Machine-learning estimates, not calculations

{"formula": "LaCuO3(11-20) on a Ga2Te5(101) substrate", "xc": "ML-predicted r²SCAN+rVV10", "remark": "this method failed a lab check: work of separation", "ideal work of separation (W_sep) [J/m2]": 1.1}
{"formula": "Cu3Ge(100) on a MgSiN2(100) substrate", "xc": "ML-predicted r²SCAN+rVV10", "remark": "this method failed a lab check: work of separation", "ideal work of separation (W_sep) [J/m2]": 1.5}
{"formula": "W(110) on a Ga2O3(11−20) (corundum type) substrate", "xc": "ML-predicted r²SCAN+rVV10", "remark": "this method failed a lab check: a work of adhesion's change between two substrates", "separation work [J/m2]": 2.6}
{"formula": "Pt3Sn(111) on Mo-ended Mo3Si(001) (A15 structure)", "xc": "ML-predicted r²SCAN+rVV10", "remark": "this method has passed no lab check, and failed one on pairs that react", "separation work [J/m2]": 3.6}
{"formula": "ZrSiSe(001) on a CaZn2As2(0001) substrate", "xc": "ML-predicted r²SCAN+rVV10", "remark": "this method failed a lab check: work of separation", "ideal work of separation (W_sep) [J/m2]": 0.5}
{"formula": "CuAlSe2(101) on a CuInS2(101) substrate", "xc": "ML-predicted r²SCAN+rVV10", "ideal work of separation (W_sep) [J/m2]": 1.3}
{"formula": "Cu3Ge(001) on an Y3Ge4(001) substrate", "xc": "ML-predicted r²SCAN+rVV10", "ideal work of separation (W_sep) [J/m2]": 2.1}
{"formula": "HfIr3(100) on a PtSn2(111) substrate", "xc": "ML-predicted r²SCAN+rVV10", "ideal work of separation (W_sep) [J/m2]": 3}
{"formula": "F-43m ZnTe(110) on Fm-3m SrO(100)", "xc": "ML-predicted r²SCAN+rVV10", "ideal work of separation (W_sep) [J/m2]": 0.4}
{"formula": "I4/mcm CoSn2(110) on Pm-3m ScRh3(100)", "xc": "ML-predicted r²SCAN+rVV10", "ideal work of separation (W_sep) [J/m2]": 3.4}
{"formula": "Pt(111) on a Ti2GaC(0001) substrate", "xc": "ML-predicted r²SCAN+rVV10", "ideal work of separation (W_sep) [J/m2]": 6.2}
{"formula": "Pm-3m RuAl(100) on P21/m HfSe3(10-1)", "xc": "ML-predicted r²SCAN+rVV10", "remark": "this method failed a lab check: work of separation", "ideal work of separation (W_sep) [J/m2]": 3.3}
{"formula": "tetragonal YSi2(103) on a HgF2(100) substrate", "xc": "ML-predicted r²SCAN+rVV10", "remark": "this method failed a lab check: work of separation", "ideal work of separation (W_sep) [J/m2]": 2.8}
{"formula": "GeAsSe(001) on a c-BN(100) substrate", "xc": "ML-predicted r²SCAN+rVV10", "ideal work of separation (W_sep) [J/m2]": 0.5}
{"formula": "Li(110) on La2SiO5(−101) (X1 oxyorthosilicate structure)", "xc": "ML-predicted r²SCAN+rVV10", "remark": "this method failed a lab check: a work of adhesion's change between two substrates", "separation work [J/m2]": 0.9}
{"formula": "TiSe(10-10) on a Ti2O3(11-20) substrate", "xc": "ML-predicted r²SCAN+rVV10", "ideal work of separation (W_sep) [J/m2]": 1}
{"formula": "cubic CuI(110) on a TaRuSb(110) substrate", "xc": "ML-predicted r²SCAN+rVV10", "ideal work of separation (W_sep) [J/m2]": 1.6}
{"formula": "Nb6C5(11-1) on a TiB2(0001) substrate", "xc": "ML-predicted r²SCAN+rVV10", "ideal work of separation (W_sep) [J/m2]": 4.7}
{"formula": "Ti(0001) on Ta-ended TaN(10−12) (tungsten carbide structure)", "xc": "ML-predicted r²SCAN+rVV10", "remark": "this method has passed no lab check, and failed one on pairs that react", "separation work [J/m2]": 4.2}
{"formula": "ThRh3(100) on a BaZrO3(100) substrate", "xc": "ML-predicted r²SCAN+rVV10", "remark": "this method failed a lab check: work of separation", "ideal work of separation (W_sep) [J/m2]": 2.3}
{"formula": "Co2FeSi(110) on a Th3Sb4(110) substrate", "xc": "ML-predicted r²SCAN+rVV10", "remark": "this method failed a lab check: work of separation", "ideal work of separation (W_sep) [J/m2]": 2.2}
{"formula": "Pm-3m VRh3(100) on Pm-3m HoTl(111)", "xc": "ML-predicted r²SCAN+rVV10", "ideal work of separation (W_sep) [J/m2]": 3.7}
{"formula": "SiC(111)B (F-43m) on a LiO(0001) substrate", "xc": "ML-predicted r²SCAN+rVV10", "ideal work of separation (W_sep) [J/m2]": 3.5}
{"formula": "BaWO4(001) on a FeS2(100) substrate", "xc": "ML-predicted r²SCAN+rVV10", "ideal work of separation (W_sep) [J/m2]": 1.2}